{"compound": "MgBeGe2As4", "space_group": "No. 82", "method": "ML-DFT-r2SCAN", "mean longitudinal polar phonon [meV]": 37.3}
{"compound": "InPdGa6", "space_group": "R-3m", "method": "ML-DFT-r2SCAN", "highest plasma frequency [eV]": 7.09}
{"compound": "lithium nickel aluminum oxide Li3Ni3AlO8", "space_group": "No. 2", "method": "ML-r2SCAN+U shifted to the HSE06 gap", "refractive index at long wavelengths": 2.33}
{"compound": "K2Dy2ZnTe4Se5", "space_group": "No. 2", "system": "at a temperature of 300 K", "method": "ML-r2SCAN+rVV10", "median speed (heat carriers) [km/s]": 1.46}
{"compound": "strontium rhodium germanide Sr2Rh2Ge", "space_group": "No. 43", "method": "ML-DFT-r2SCAN", "permittivity at 633 nm (ε1)": 0.5}
{"compound": "Y5AsSe4", "space_group": "No. 139", "method": "ML-r2SCAN+rVV10", "elastic constant (C12) [GPa]": 72}
{"compound": "Rb2K2OI2", "space_group": "No. 139", "method": "ML-r2SCAN+rVV10 shifted to the HSE06 gap", "efficiency of an ideal solar cell 0.5 μm thick by direct absorption [%]": 8.2}
{"compound": "Mo7H5NO5", "space_group": "P-1", "method": "ML-r2SCAN+rVV10", "Poisson ratio": 0.290}
{"compound": "U3Nb2Co5C10", "space_group": "Amm2", "method": "ML-DFT-r2SCAN", "Young's modulus [GPa]": 320}
{"compound": "CaLaPTe", "space_group": "No. 160", "method": "ML-r2SCAN+rVV10", "estimated band gap with spin-orbit coupling [eV]": 0.91}
{"compound": "AsTeBr", "space_group": "Pnma", "method": "ML-r2SCAN+rVV10", "widest phonon gap [cm-1]": 17}
{"compound": "Ho16SeS7O48", "space_group": "No. 15", "system": "at a temperature of 300 K", "method": "ML-DFT-r2SCAN", "frequency below which heat is carried (50%) [cm-1]": 52.3}
{"compound": "Mg-Au compound Mg2Au", "space_group": "No. 139", "system": "(213) surface plane", "method": "ML-r2SCAN+rVV10", "tensile surface stress averaged over directions [N/m]": 0.86}
{"compound": "strontium aluminum vanadium oxide Sr3AlV2O9", "space_group": "No. 12", "method": "ML-r2SCAN+U", "log moment slope with log volume": 0.68}
{"compound": "Ac-Al compound AcAl2", "space_group": "No. 141", "method": "ML-DFT-r2SCAN", "rms Fermi velocity [×10⁵ m/s]": 4.33}
{"compound": "GeSn2F8", "space_group": "No. 12", "method": "ML-r2SCAN+rVV10 shifted to the HSE06 gap", "estimated onset above band gap [eV]": 0.160}
{"compound": "MgMnNi28Rh2", "space_group": "P4/mmm", "method": "ML-DFT-r2SCAN", "resistivity times mean free path along worst axis [×10⁻¹⁶ Ω m²]": 10.4}
{"compound": "bismuth indium sulfide Bi3InS6", "space_group": "No. 160", "method": "ML-r2SCAN+rVV10 and r2SCAN", "strongest infrared line [cm-1]": 105}
{"compound": "Ca2ZrNb7Si2IrRh", "space_group": "No. 72", "method": "ML-DFT-r2SCAN", "least unscreened plasma energy over polarisations [eV]": 2.12}
{"compound": "Sr2Na2TeSF2", "space_group": "No. 99", "method": "ML-DFT-r2SCAN", "electronic polarisability [Å³ per formula unit]": 19.0}
{"compound": "V-Ru-Cr compound V3RuCr8", "space_group": "No. 156", "method": "ML-DFT-r2SCAN", "log moment slope with log volume": 10.39}
{"compound": "Y3CZn", "space_group": "No. 59", "method": "ML-DFT-r2SCAN", "elastic constant (C33) [GPa]": 125}
{"compound": "Be-Ga-Fe-Ag compound Be2Ga9Fe4Ag3", "space_group": "No. 12", "method": "ML-DFT-r2SCAN", "size of the spin polarisation at Fermi level [%]": 0.4}
{"compound": "radium iridium fluoride RaIrF6", "space_group": "No. 148", "method": "ML-DFT-HSE06", "reflectance below the gap": 0.0539}